Estimates for ideal, clean interfaces

MoB(001) [I41/amd]/Sr2Nb5O9(001) [P4/mmm] by surrogate r2SCAN+rVV10 → interface separation energy 1.68 J m⁻²
Pm-3m CoAl(110) on Cmcm BaPd(010) by surrogate r2SCAN+rVV10 → interface separation energy 1.51 J m⁻²
La(111) on NbN(001) (rock salt structure) by surrogate r2SCAN+rVV10 (remark: this method has passed no lab check, and failed one on pairs that react) → work of interfacial separation per unit area 2.32 J m⁻²
Ca(001)–delafossite-structured PdCoO2(01−12) interface by surrogate r2SCAN+rVV10 (remark: this method has passed no lab check, and failed one on pairs that react) → work of interfacial separation per unit area 2.54 J m⁻²